Surrogate-model predictions

estimated HSE06 gives Al on the Si sublattice and Fe occupying one Hf site on neighbouring sites in zircon-type HfSiO4 (remark: shallow levels aren't counted) a -2/-3 thermodynamic level below the CBM of 2.46 eV. surrogate HSE06 predicts that the nearest-neighbour configuration of the Pt_Si substitutional defect and the N_i defect in diamond cubic Si (Fd-3m) (remark: shallow levels aren't counted) has a CBM-referenced depth of ε(0/-1) of 0.45 eV. ML-HSE06 predicts that a nearest-neighbor pair of substitutional magnesium on the indium sublattice and an aluminum atom occupying a gallium site in InGaZnO4 (P2/m) (an ordered alloy) (remark: shallow levels aren't counted) has an energy of the +1/0 transition below the conduction band bottom of 2.86 eV. estimated HSE06 gives the Be_Si-Ti_C complex in 4H-SiC (P63mc) (remark: shallow levels aren't counted) a charge transition level (+1/0) below the conduction band minimum of 2.68 eV. ML-HSE06 predicts that I on O's site next to W on Al's site in alpha-Al2O3 (remark: shallow levels aren't counted) has a 0/-1 transition level relative to the CBM (downward) of 1.48 eV. ML-HSE06 predicts that Sr substituting for La next to a single As atom replacing O in rhombohedral LaAlO3 (R-3c) (remark: shallow levels aren't counted) has a charge transition level (+4/+2) below the conduction band minimum of 3.97 eV. estimated HSE06 predicts that a nearest-neighbor pair of Sc on the Ti site and Sb in place of one Ti atom in anatase (TiO2) (remark: shallow levels aren't counted) has a CBM-referenced depth of ε(+1/0) of 2.9 eV. estimated HSE predicts that the complex formed by a substitutional yttrium impurity at the gallium site and the vanadium interstitial in wurtzite GaN (remark: shallow levels aren't counted) has a (3+/2+) level's depth below the conduction band minimum of 1.96 eV. ML-HSE06 gives an interstitial Cr atom immediately neighbouring the Ba-on-Ce substitution in fluorite CeO2 (remark: shallow levels aren't counted) a +1/0 level below the conduction band minimum of 1.2 eV.